compound, symmetry, case, method, remark, result
monoclinic MgSnBi2Au2O7, "C2/m, No. 12", F_O, "an ML model of the study of a defect (r2SCAN, against HSE06's band edges, with one trapped carrier's self-interaction removed)", further charges may be stable, mid-gap defect formation energy in the most favourable chemical-potential limit 1.0 eV
Cd3Se2S, Cc, interstitial Be, "an ML model of the study of a defect (r2SCAN+rVV10, against HSE06's band edges)", further charges may be stable, mid-gap defect formation energy in the most favourable chemical-potential limit 0.9 eV
cubic ordered Ge0.125Si0.875, "P-43m, No. 215", Ar_i, "an ML model of the study of a defect (r2SCAN, against HSE06's band edges)", further charges may be stable, mid-gap defect formation energy in the most favourable chemical-potential limit 4.7 eV
monoclinic Al4SiO8, "C2/m, No. 12", "H_i, at the chemical potential limit most favorable to the defect", ML-r2SCAN with HSE06 band edges, further charges may be stable, formation energy ΔEf with the Fermi level at the center of the bandgap 1.5 eV